## BaCa₂Sb₂ (No. 164), at 300 K
ML-r2SCAN+rVV10 results
lattice thermal conductivity κ_pure of isotopically pure material: 4 W/mK

## C₄H₄CuIN₂S (No. 2), at 300 K
ML-r2SCAN+rVV10 results
lattice thermal conductivity κ_pure of isotopically pure material: 1.3 W/mK

## F₃OTi (No. 139), at 300 K
ML-DFT (r2SCAN) results
lattice thermal conductivity κ_pure of isotopically pure material: 4 W/mK

## BaCd₂S₃ (No. 71), at 300 K
ML-DFT (r2SCAN) results
lattice thermal conductivity κ_pure of isotopically pure material: 1.3 W/mK

## Na2ScSbSe4 (P2/m)
ML-r2SCAN+rVV10 results
isotropic average of the lattice thermal conductivity tensor at 300 K without isotopic disorder (phonon Boltzmann equation, r2SCAN meta-GGA): 1.8 W/mK

## magnesium chloride fluoride (No. 2), at 300 K
ML-DFT (r2SCAN) results
lattice thermal conductivity κ_pure of isotopically pure material: 5 W/mK

## Mg₂RaSb₂ (No. 164)
ML-r2SCAN+rVV10 results
isotropic average of the lattice thermal conductivity tensor at 300 K without isotopic disorder (phonon Boltzmann equation, r2SCAN meta-GGA): 6 W/mK

## BiCaClS₂ (No. 10), at 300 K
ML-DFT (r2SCAN) results
lattice thermal conductivity κ_pure of isotopically pure material: 2.0 W/mK